formula; symmetry; theory; estimated VBM–CBM gap [eV]
MgHf₂Au₆ intermetallic; P6̄m2, hexagonal; ML-r²SCAN; 0.0
SrLaO (strontium lanthanum oxide); P1̄, triclinic; ML-r²SCAN; 0.0
Co2Rh; R3; ML-r²SCAN; 0.0
Li2FeTiO4; Cm; ML-r2SCAN+U; 1.5